C15H14INO (P2_1, no. 4); ML-HSE06, on the structure from r2SCAN; electronic permittivity in HSE06 3.0
InAl(PaO4)2 (C2/m); ML-r2SCAN; electronic permittivity by r2SCAN 4.8
Dy5Si2BO13 (P2_1/m, no. 11); ML-HSE06; electronic permittivity 3.4
Co2O(BO3) (Pnma, no. 62); ML-r2SCAN+U and HSE06; electronic permittivity 5.1
SrTiO3 (strontium titanium trioxide) (P2_1/m, no. 11); ML-HSE06; electronic permittivity 3.2
Ra2FeSbS5 (Pnma, no. 62); ML-r2SCAN+rVV10 and PBEsol+U; electronic permittivity 6.9
K4SnSb2F14 (P-1, no. 2); ML-r2SCANh; electronic permittivity 2.2
Rb2NiO2 (I4/mmm); ML-r2SCAN+U and HSE06; electronic permittivity 2.7
Ag2W2O7 (silver pyrotungstate) (P-1, no. 2); ML-HSE06; electronic permittivity 4.5
MgSc10Se10S6 (Cm, no. 8); ML-r2SCAN; electronic permittivity by r2SCAN 7.5
Na2Ge6O13 (C2/m); ML-r2SCANh; electronic permittivity 3.0
KSr(BH4)3 (P2_1/c, no. 14); ML-HSE06; electronic permittivity 2.4
Mg3SnAsS7 (P-1, no. 2); ML-HSE06; electronic permittivity 5.7
C6H11N2O4P (C222_1, no. 20); ML-r2SCAN; electronic permittivity 2.5
NaLi3Nd3Si3GeS10 (Cc, no. 9); ML-HSE06, on the structure from r2SCAN+rVV10; electronic permittivity in HSE06 6.0
MgIn4Al2GeP8 (P2/m, no. 10); ML-r2SCAN; electronic permittivity by r2SCAN 9
Mn(SeO4)2 (C2/m, no. 12); ML-HSE06; electronic permittivity 3.4
Ra2RhTaO6 (P6_3/mmc, no. 194); ML-HSE06; electronic permittivity 5.0
Ga7WSi8O28 (P1, no. 1); ML-r2SCAN; electronic permittivity 3.2
Ga2V3Se8 (C2/c); ML-HSE06; electronic permittivity 10
Li5Cu3Ti3MnO12 (P-1, no. 2); ML-r2SCAN+U; electronic permittivity 5.3
Ra5Nb2O9(O2) (C2/c, no. 15); ML-HSE06; electronic permittivity 3.9
Ca8Mn15BeP16 (P3m1); ML-r2SCAN; electronic permittivity 11
CuSbP2Se6 (R-3, no. 148); ML-HSE06, on the structure from r2SCAN+rVV10; electronic permittivity in HSE06 9